Formula; Symmetry; Theory; Remark; Result
P4/nmm NdOBr(001) on Fm-3m GeTe(100); -; ML-r2SCAN+rVV10 with HSE06 band edges; 4f levels left out; valence offset (film less substrate) -3.47 eV
non-crystalline HfGaAlOx (Hf:Ga:Al = 78:16:6); -; ML-r2SCAN+rVV10; a learned potential made the glass; Young's modulus 146 GPa
LaScTi2O7; I4_1/acd, no. 142; ML-r²SCAN; -; shear modulus 78 GPa
Li3LaN2; I-42d; ML-r²SCAN; -; mean lattice thermal conductivity with one isotope of each element at 300 K by the Boltzmann equation in r2SCAN 3.3 W/(m K)